Rough figures, taken from calculations and perturbed at random

Calculations on S_O–Si_Hf in m-hafnium(IV) oxide with approximate HSE06 (remark: S_O–Si_Hf(+4) has rearranged away from the named sites; a level of S_O–Si_Hf may be missing) yield a transition level (+4/0) below Ec of 3.63 eV.